* CuTe/GaN(000-1) Schottky junction: ML-r²SCAN with HSE06 band edges (remark: this method failed a lab check) Schottky barrier to the conduction band 1.98 eV
* AgAlS2 (silver aluminum sulfide) (I-42d), S-site N: ML-r²SCAN with HSE06 band edges (remark: further charges may be stable) (0/-1) acceptor level above the valence band 0.88 eV
* MnNiRh2 (I-4m2): ML-r²SCAN formation energy from the elements -0.17 eV/atom
* amorphous S58As24Ge10Se8: ML-HSE06 (remark: a learned potential made the glass) estimated E_gap (excl. tail states) 2.82 eV
* BaSrCrSnO6 (F-43m): ML-r²SCAN+U bulk elastic modulus 172 GPa
* bilayer LuSe3: ML-r²SCAN+rVV10 (remark: this method failed a lab check) work of adhesion (Wad) 0.385 J/m^2
* ZrB12(100) [Fm-3m]/SnO2(110) [P42/mnm] contact, fit 3: ML-r²SCAN+rVV10 with HSE06 band edges (remark: this method failed a lab check) Schottky barrier to the conduction band -0.34 eV
* amorphous Al0.63Si0.37O0.77N0.61: ML-r²SCAN+rVV10 (remark: a learned potential made the glass) Young's modulus E 183 GPa
* Be2Cd4Si3Ge3P12 (C2/m): ML-r²SCAN (remark: without LO-TO splitting) highest Γ-point phonon frequency 559 cm⁻¹
* amorphous ZrO2-Bi2O3-CaO-TiO2 (molar ratio 50:22:20.7:7.3): ML-r²SCAN (remark: a learned potential made the glass) static relative permittivity εr 23.0
* ZrAl (Cmcm), Al and Zr on each other's sites, charge: 0: ML-r²SCAN defect formation energy E_form of a closely spaced antisite pair 2.44 eV
* (010)-oriented Tm(SO3)Cl surface (Pnma), from the bulk band edges: ML-HSE06 (remark: 4f levels left out) ionization energy 8.62 eV
* Y5Ti3GaC11N5 (R-3m): ML-r²SCAN bulk elastic modulus 179 GPa
* Zr5Pb3/AlGaN2(10-10) Schottky junction: ML-r²SCAN with HSE06 band edges (remark: this method failed a lab check) Schottky barrier to the conduction band 1.46 eV
* Zr (zirconium) (P63/mmc), dilute Cu solute: ML-r²SCAN solution energy relative to the elemental solute 0.58 eV
* CuS2(100) [Pa-3]/CaSO4(010) [Cmcm] contact: ML-r²SCAN+rVV10 with HSE06 band edges (remark: this method failed a lab check) Schottky barrier to the conduction band 5.05 eV
* La4C3S12 (P21/c): ML-r²SCAN effective mass of holes 2.30 m₀
* (110)-oriented Mo3Ga2C surface (P4132): ML-RPBE N adsorption energy (RPBE) -0.69 eV
* amorphous Mg62Ba29B9 oxide: ML-r²SCAN+rVV10 (remark: a learned potential made the glass) ρ 4.02 g/cc
* Zr2Rh/CdTe(110) Schottky junction: ML-r²SCAN interface energy E_int 0.21 J/m^2
* (010)-oriented Si5Ge4N surface (Immm): ML-r²SCAN electron work function 4.77 eV
* Li4CdTeO6 (C2): ML-r²SCAN electron effective mass m* 0.50 m₀
* VP4 (vanadium tetraphosphide) (C2/c): ML-r²SCAN and PBEsol+U static dielectric constant 20.0
* YCuGe (Imm2), (031) surface: ML-RPBE O adsorption energy (RPBE) -1.95 eV
* RbTl2Sn2 (P1): ML-r²SCAN+rVV10 bulk elastic modulus 25.8 GPa
* (20-1)-oriented RbAg3AsC4N3 surface (P-1), from the bulk band edges: ML-HSE06 ionization energy 5.86 eV
* GaPtCuSc (F-43m): ML-r²SCAN estimated energy gap 0.00 eV
* Fe39SiGe7B2 (R-3m): ML-r²SCAN plasma frequency 3.29 eV
* CuZnAlSe3 (C2/m): ML-r²SCAN high-frequency dielectric constant ε∞ 6.67
* C6H14SbN4O12 (P-1): ML-r²SCAN+rVV10 estimated energy gap 2.88 eV
* Cd(10-10)/MoS2 monolayer junction: ML-r²SCAN+rVV10 with HSE06 band edges (remark: this method failed a lab check) Schottky barrier to the conduction band 0.35 eV
* La0.5Bi0.5Ga0.5In0.5O3/Pb0.5Sr0.5SnO3 heterojunction (substrate: PbHf0.75Ti0.25O3(001)): an ML model of a dielectric-dependent hybrid+SOC (remark: this method failed a lab check) conduction band offset Ec(second layer) − Ec(first layer) -0.89 eV